Values estimated by a neural network for known or invented materials (not first-principles results).

We ran ML-r2SCAN and r2SCAN+rVV10 on K2LiGaAs4P (P2/c, #13) and found that its high-frequency relative permittivity is 7.09. When the amorphous SiO2/HfO2 interface modified by an oxide layer of 75 at.% Sr and 25 at.% Tc on a cation basis is calculated with ML-DFT (r2SCAN) (remark: a learned potential made the glass; this method failed a lab check; the HfO2 is largely crystalline), the gate threshold voltage shift is -0.868 V. When MgCl2(0001) (P-3m1)/SrTiO3(100) (Pm-3m), fit 2 is calculated with ML-r2SCAN+rVV10 (remark: this method failed a lab check), the interfacial work of separation is 0.29 J/m². When Sm3AsO6 (P-1, #2) is calculated with ML-DFT (r2SCAN), the high-frequency relative permittivity is 3.96. We ran ML-r2SCAN with hybrid band edges on an a-Si0.7Ta0.3O1.31N0.56/SiGe gate stack (remark: a learned potential made the glass; this method failed a lab check) and found that its electron tunneling barrier is 1.61 eV. We ran ML-r2SCAN+rVV10 on BiGaO3(001) (Pcca)/TaP(001) (I41md) (remark: this method failed a lab check) and found that its interfacial work of separation is 3.11 J/m². When a LaC2/AlAs(110) Schottky contact is calculated with ML-DFT (r2SCAN), the specific interfacial energy is -0.11 J/m². We ran ML-r2SCAN on a learned potential's paths on Zr vacancy hopping in Zr2Mg (I4/mmm, #139) (path: the easiest) and found that its migration barrier is 0.54 eV. We ran ML-r2SCAN+rVV10 with HSE06 band edges on Ti on P's site in Sr5P8 (C2/m) (in the growth that favours it most) (remark: further charges may be stable) and found that its formation energy with the Fermi level at midgap is 2.68 eV. When KMgF3 (potassium magnesium fluoride) (Pm-3m, #221) is calculated with ML-r2SCAN+U, the CBM effective mass is 0.53 mₑ. When amorphous Y34Hf29La19Al18 oxide is calculated with ML-r2SCAN+rVV10 (remark: a learned potential made the glass), the formation energy relative to the pure elements is -3.70 eV atom⁻¹. We ran ML-r2SCAN, quasi-harmonic to first order on Sc2HgC (Cmcm, #63) and found that its αV/3 at 300 K (r2SCAN) is 10.9 ppm/K.